Surrogate-model predictions

A complex of substitutional Sc on the Zr site and substitutional Ag on the Zr site in m-ZrO2 was studied in surrogate HSE06, where its binding energy E_b (positive = bound) for Ag_Zr⁻³ + Sc_Zr⁻¹ → (Ag_Zr-Sc_Zr)⁻⁴ equals -0.41 eV.
Within ML-predicted HSE06, vacancy-mediated As diffusion on the C sublattice in 3C-SiC (1- charge state) is found to have a migration barrier of 4.42 eV.
A complex of substitutional Sn on the Ti site and substitutional Re on the Ti site in anatase TiO2 (space group I4_1/amd, no. 141) was studied in ML-predicted HSE06, where its binding energy E_b (positive = bound) for neutral defects equals -0.03 eV.
Within estimated HSE06, a complex of substitutional Y on the Hf site and substitutional Sn on the Hf site in hafnon (HfSiO4) is found to have a binding energy E_b (positive = bound) for neutral defects of 0.16 eV.
Within ML-estimated HSE06, a complex of an O self-interstitial and a vacancy on the Ga sublattice in beta-Ga2O3 (space group C2/m, no. 12) is found to have a binding energy E_b (positive = bound) for V_Ga⁻³ + O_i⁰ → (V_Ga-O_i)⁻³ of 0.78 eV.
As on Si's site next to F on Si's site in diamond cubic Si (space group Fd-3m) was studied in ML-estimated HSE06, where its binding energy E_b (positive = bound) for As_Si⁺¹ + F_Si⁰ → (As_Si-F_Si)⁺¹ equals 1.18 eV.
Within surrogate HSE06, a complex of a Cr interstitial defect and a vacancy on the S sublattice in 2H-WS2 (space group P6_3/mmc, no. 194) (remark: shallow levels aren't counted) is found to have a (0/+1) defect level above the top of the valence band of 0.73 eV.
Within surrogate HSE06, a complex of a Cl interstitial defect and substitutional Zr on the In site in bixbyite In2O3 is found to have a binding energy E_b (positive = bound) for neutral defects of -0.17 eV.
A complex of substitutional Ti on the Zr site and substitutional As on the Zr site in ordered Hf0.5Zr0.5O2 (space group Pc, no. 7) (atomically ordered alloy) was studied in surrogate HSE06 (remark: shallow levels aren't counted), where its (+2/+3) defect level above the top of the valence band equals 0.42 eV.
Within ML-estimated HSE06, a complex of a vacancy on the Zn sublattice and substitutional Sn on the Zn site in ZnSe is found to have a binding energy E_b (positive = bound) for neutral defects of 3.58 eV.
Fe on Al's site next to Re on Al's site in α-Al2O3 (space group R-3c) was studied in surrogate HSE06 (remark: shallow levels aren't counted), where its (−3/−2) defect level above the top of the valence band equals 7.57 eV.
Se on O's site next to interstitial Cl in MgO (space group Fm-3m) was studied in ML-estimated HSE06, where its binding energy E_b (positive = bound) for Se_O⁰ + Cl_i⁰ → (Se_O-Cl_i)⁰ equals 0.35 eV.
Within surrogate HSE06, Al on B's site next to O on N's site in h-BN (space group P63/mmc) (remark: shallow levels aren't counted) is found to have a (0/+1) defect level above the top of the valence band of 3.58 eV.
Hf on Ti's site next to W on Sr's site in tetragonal SrTiO3 (space group I4/mcm) was studied in ML-estimated HSE06, where its binding energy E_b (positive = bound) for neutral defects equals 0.07 eV.
Within estimated HSE06, a complex of substitutional P on the N site and substitutional P on the N site in AlN (remark: shallow levels aren't counted) is found to have a (+2/+3) defect level above the top of the valence band of 0.32 eV.
A complex of substitutional Si on the O site and substitutional Nb on the Hf site in monoclinic HfO2 was studied in estimated HSE06, where its binding energy E_b (positive = bound) for Fermi energy at the conduction band edge equals 0.2 eV.